Surrogate-model predictions

formula  functional  remark  work of separation [J/m²]
NbAs(001)/cubic CdSe(110) interface  ML-predicted r2SCAN+rVV10  this method failed a lab check: work of separation  2.11
CaCd₂Sb₂(0001)/CoF₂(100) interface  ML-predicted r2SCAN+rVV10  -  0.51
TbTe(100)/Ba₂Nb₅O₉(001) interface  ML-predicted r2SCAN+rVV10  -  1.65
Ag(110)/cubic GeTe(100) interface  ML-predicted r2SCAN+rVV10  this method failed a lab check: work of separation  1.12